Surrogate-model predictions (not simulated directly).

Task: estimate the ML-r2SCAN+rVV10 result for BeGeAsSb (010) (Cc).
Answer: ionization potential (IP) 4.9 eV